Estimates only: a machine-learned model predicted what each named method would give, and no value below is a calculation or measurement. Some random noise has been added.

This section concerns the chromium interstitial at the plane of contact between Mo (bcc) and SiGe(110) (remark: an idealized interface), whose dopant segregation energy in surrogate DFT (r2SCAN) is about -2.9 eV.
We report the surrogate DFT (r2SCAN) segregation energy for the cobalt interstitial at the ScRu/Si(111) interface (remark: an idealized interface) as -2.2 eV.
For the binding energy (positive if they attract) (between neutral defects) for a Cd-on-Si substitution complexed with a B interstitial defect in zinc-blende Si0.5Ge0.5 (F-43m, alloy in an ordered configuration), the surrogate hybrid DFT (HSE06) value is about 1.5 eV.
The binding energy (positive if they attract) (between neutral defects) obtained with surrogate hybrid DFT (HSE06) for interstitial Ru next to interstitial vanadium in HfSiO4 (I41/amd) is 0.95 eV.
Turning to the 1NN complex of the F_Se substitutional defect with an added zirconium atom on top of the layer in MoSe2 monolayer, the surrogate hybrid DFT (HSE06) neutral-pair binding energy (positive when the pair is more stable than its separate neutral parts) amounts to 3.44 eV.
The association energy (isolated defects minus complex) for neutral pair from neutral constituents for a Co–vacancy defect pair (Co_i–V_Si) in diamond cubic silicon, according to surrogate hybrid DFT (HSE06), is 3.39 eV.
Next is arsenic substituting for Ge at the plane of contact between a-PrYO3 and Ge(100) (remark: an idealized interface; a learned potential made the glass), where surrogate DFT (r2SCAN) puts the segregation energy (final minus initial energy as the dopant leaves the semiconductor interior for the best interface site) at 0.22 eV.
As for substitutional W paired with substitutional Y (WSi–YSi) in silicon (Si), the pairing energy for neutral defects (energy released on pairing) with surrogate hybrid DFT (HSE06) comes out at about 2.9 eV.
The entry for a layer of Cu(001) on a substrate of WC-ended W2C(110) (ζ-Fe2N type) with 10.0 atoms/nm² of boron sandwiched between them (remark: this method has passed no lab check, and failed one on pairs that react) records the surrogate r2SCAN+rVV10 work of separation (relaxed separated slabs minus the joined interface, per unit area, with the impurity on its preferred side) as 2.6 J m⁻².
Question: For the Hf<sub>Ge</sub>–Bi<sub>Si</sub> center in zinc-blende Si<sub>0.5</sub>Ge<sub>0.5</sub> (an ordered alloy), what is the association energy (neutral pair from neutral constituents, energy cost of separating the pair) in surrogate hybrid DFT (HSE06)? Answer: 1.2 eV.
The entry for the Si2V cluster in germanium (Ge) with the tantalum interstitial attached records the surrogate hybrid DFT (HSE06) incremental binding energy (separate cluster and interstitial minus the combined complex, all neutral) as 3.8 eV.
The surrogate hybrid DFT (HSE06) data give the association energy for neutral pair from neutral constituents (positive if bound) for Se on O's site next to interstitial Mo in rutile SnO2 (P42/mnm) as about 0.30 eV.
Within the surrogate hybrid DFT (HSE06) approximation, the interstitial-to-cluster binding energy for Si-I containing a single lithium interstitial attached to a vacancy decorated with four Te on adjacent substitutional sites (remark: all defects neutral) takes the value about 0.5 eV.
Based on surrogate r2SCAN+rVV10, the work of separation (relaxed, with the impurity staying on whichever surface gives the lower energy) for In2O3(110) (bixbyite structure) covered first with 1.1e15 atoms/cm² of hydrogen and then with Ni(001) (remark: this method failed a lab check: a work of adhesion's change between two substrates) is estimated at 1.3 J m⁻².
